Formula; Space group; Theory; r2SCAN-calculated average linear thermal expansivity at T = 300 K [ppm/K]
NbCo4P2; P42/mnm, no. 136; ML-r²SCAN, quasi-harmonic to first order; 9.5
SrHf(BO3)2; R-3, no. 148; ML-r²SCAN, quasi-harmonic to first order; 4.8